| compound | functional | interfacial dipole energy [eV] |
|---|---|---|
| Zr3GeO8 (001) [I-42m] grown on Bi2Al4O9 (010) [Pbam] | ML-r²SCAN+rVV10 | 1.06 |
| GeTe (100) [Fm-3m] grown on GaSb (110) [F-43m] | ML-r²SCAN+rVV10 | -0.11 |
| Fd-3m TiW(100) [bcc (100)] on F-43m BP(100), fit 2 | ML-r²SCAN+rVV10 | -1.17 |
| BaMg2Sb2 (0001) [P-3m1] grown on KZnF3 (100) [Pm-3m] | ML-r²SCAN+rVV10 | 0.30 |
| I-42d MgGeP2(100) on C2/c SrSiO3(10-1) | ML-r²SCAN+rVV10 | 1.12 |
| RbAu (110) [Pm-3m] grown on BaHBr (001) [P4/nmm], fit 2 | ML-r²SCAN+rVV10 | -0.91 |
| R-3m Ba3As2O8(0001) on I-42d CuAlSe2(103), fit 3 | ML-r²SCAN+rVV10 | -1.39 |
| BeF2 (10-10) [P3121] grown on Ba3P2O8 (0001) [R-3m] | ML-r²SCAN+rVV10 | 1.58 |
| Pa-3 MgTe2(100) on Ia-3 Sc2O3(110) | ML-r²SCAN+rVV10 | 1.68 |
| LaZn (100) [Pm-3m] grown on YCuS2 (100) [Pnma] | ML-r²SCAN+rVV10 | -0.78 |
| GeF2 (100) [P212121] grown on MnPS3 (001) [C2/m] | ML-r²SCAN+rVV10 | 0.01 |
| SrBi2O4 (100) [C2/m] grown on MgPSe3 (0001) [R-3] | ML-r²SCAN+rVV10 | -0.06 |